Learned estimates of DFT results for possibly hypothetical materials

Q: What does ML-r2SCAN give for Ti₃Tc₃Co (#63)?
A: The bulk resistivity at room temperature is 23 micro-ohm cm.

Task: estimate the ML-r2SCAN result for Sr₄Zr₄AlZn₃In₃ (#25).
Answer: bulk resistivity at room temperature 100 micro-ohm cm

Task: estimate the ML-r2SCAN result for YPd₇Ga₂ (#139).
Answer: bulk resistivity at room temperature 10 micro-ohm cm

Task: estimate the ML-PBEsol result for LaEuGa₂Tc₂ (#156).
Answer: bulk resistivity at room temperature 88 micro-ohm cm

Task: estimate the ML-r2SCAN result for Ti24Cr7SnC8 (C2/m).
Answer: bulk resistivity at room temperature 175 micro-ohm cm

Q: What does ML-r2SCAN give for Mn14Al10V42Cr (P-1)?
A: The bulk resistivity at room temperature is 117 micro-ohm cm.

Task: estimate the ML-PBEsol result for Ba₈AsN₄ (#12).
Answer: bulk resistivity at room temperature 141 micro-ohm cm

Task: estimate the ML-PBEsol with spin–orbit coupling result for Sc₃GeZn₂ (#164).
Answer: bulk resistivity at room temperature 50 micro-ohm cm

Q: What does ML-r2SCAN give for Sc₂Zn₅In₄Ir₄Au₃ (#4)?
A: The bulk resistivity at room temperature is 44 micro-ohm cm.

Q: What does ML-PBEsol give for Lu₃Sc₂Sn₆Bi₁₀As₃ (#139)?
A: The bulk resistivity at room temperature is 48 micro-ohm cm.

Q: What does ML-r2SCAN give for Sr₂Mn₂PPt₆ (#216)?
A: The bulk resistivity at room temperature is 59 micro-ohm cm.

Q: What does ML-PBEsol with spin–orbit coupling give for Ca3TaNi15Se2 (Imm2)?
A: The bulk resistivity at room temperature is 56 micro-ohm cm.